According to ML-r2SCAN+U, rhombohedral Lu$_{4}$Mn$_{2}$In$_{2}$Co$_{3}$O$_{16}$ in R$\bar{3}$ has a specific heat at constant volume at 298 K of 0.359 J g⁻¹ K⁻¹.
According to ML-r2SCAN, monoclinic Sr$_{3}$Li$_{2}$Nb$_{2}$Pt$_{4}$O$_{17}$ in C2/c has a specific heat at constant volume at 298 K of 0.347 J g⁻¹ K⁻¹.
According to ML-r2SCAN, monoclinic ordered K$_{0.75}$Na$_{0.25}$TaS$_{3}$ in C2/c has a specific heat at constant volume at 298 K of 0.363 J g⁻¹ K⁻¹.
According to ML-r2SCAN+U, orthorhombic CuRu$_{2}$O$_{6}$ in Pbcn has a specific heat at constant volume at 298 K of 0.464 J g⁻¹ K⁻¹.
At the ML-r2SCAN level, Sm3Y3In3Co13B4 in Cmmm shows a specific heat at constant volume at 298 K of 0.311 J g⁻¹ K⁻¹.
At the ML-r2SCAN+rVV10 level, Zn2CdFe3Ni3S9 in P3m1 shows a specific heat at constant volume at 298 K of 0.465 J g⁻¹ K⁻¹.
According to ML-r2SCAN, ferroelectric monopotassium phosphate has a specific heat at constant volume at 298 K of 0.800 J g⁻¹ K⁻¹.
At the ML-r2SCAN level, cubic LiSrRhH$_{6}$ in F$\bar{4}$3m shows a specific heat at constant volume at 298 K of 0.547 J g⁻¹ K⁻¹.